Compound  Space group  Theory  Remark  Result
monoclinic CaZn<sub>2</sub>Te<sub>3</sub>  Cc  ML-DFT-HSE06  -  predicted band-gap energy 2.55 eV
Zn(0001) on OsB2(110) (ruthenium diboride structure)  -  ML-r2SCAN+rVV10  this method failed a lab check  interfacial cleavage energy 1.97 J/m2